ML-r2SCAN gives the (031) surface of HfRhMn in Pnma a surface energy of 2.06 J/m2. ML-PBEsol predicts that the (001) face of FeGaV in I4/mmm, no. 139 has a surface energy of 1.67 J/m2. ML-r2SCAN gives the (101) face of Ag2CaGeS2Se2 in Pc, no. 7 a surface energy of 0.34 J/m2. ML-r2SCAN gives the (100) face of AsBrO2Pb in Cmcm, no. 63 a surface energy of 0.30 J/m2. ML-r²SCAN+rVV10 gives the (103) surface of CdMn2S3 in Immm a surface energy of 0.60 J/m2. ML-r2SCAN predicts that the (102) face of BGaO4Zn in I-4, no. 82 has a surface energy of 1.24 J/m2. ML-r²SCAN+rVV10 predicts that the (101) face of BaCdLa2Se5 in I4/mcm, no. 140 has a surface energy of 0.68 J/m2. ML-r2SCAN predicts that the (110) face of As2Pd2Sc in P4/mmm, no. 123 has a surface energy of 0.62 J/m2. ML-r2SCAN predicts that the (110) surface of HfNiGe2 in Cmcm has a surface energy of 1.13 J/m2. ML-r²SCAN+rVV10 gives the (101) face of K2MgTe2 in Ibam, no. 72 a surface energy of 0.32 J/m2. ML-r2SCAN predicts that the (110) face of AlSSe2Y4 in P2/m, no. 10 has a surface energy of 0.82 J/m2. ML-r2SCAN gives the (10-12) surface of ThFe3Au2 in P6/mmm a surface energy of 1.47 J/m2. ML-r2SCAN predicts that the (11-20) face of Rh3Sb2Zr in P63/mmc, no. 194 has a surface energy of 1.25 J/m2. ML-r²SCAN+rVV10 gives the (01-18) surface of Sr2Rh3Ga in R-3m a surface energy of 1.27 J/m2. ML-r²SCAN+U predicts that the (001) face of molybdic oxide in P212121, no. 19 has a surface energy of 0.40 J/m2. ML-r²SCAN+rVV10 predicts that the (001) face of C16H10O6 in P21/c, no. 14 has a surface energy of 0.19 J/m2.